Estimates from a network trained on simulations for real and hypothetical materials

ML-r2SCAN+rVV10 gives RuB$_2$(110) with a V(110) overlayer (remark: this method failed a lab check) a work of separation (WoS) of 5.42 J/m^2.
ML-DFT-r2SCAN gives the (11-2) surface of ZrP2HS3O3F in C2/m an ionisation energy of 6.77 eV.